Values estimated by a neural network for known or invented materials:

Q: What does ML-r²SCAN shifted to the HSE06 gap give for Sr2TeF2 [I4/mmm, tetragonal]?
A: The 589 nm absorption coefficient due to k-conserving transitions is 0.0 per μm.

Task: estimate the ML-r²SCAN result for K2Li4Fe2O5 [P42/mnm, tetragonal].
Answer: bandwidth of the spin-wave dispersion 61 meV